Within ML-r2SCAN+rVV10 with HSE06 band edges, Pnna GeAsSe(001) on Pm-3m KMgH3(100), fit 3 is found to have an E$_{v}$(GeAsSe) - E$_{v}$(KMgH$_{3}$) of -0.98 eV.
Within ML-r2SCAN+rVV10 with HSE06 band edges, I4/m Ba2CaWO6(112) on R-3c GaF3(01-12), fit 2 is found to have an E$_{v}$(Ba$_{2}$CaWO$_{6}$) - E$_{v}$(GaF$_{3}$) of 3.20 eV.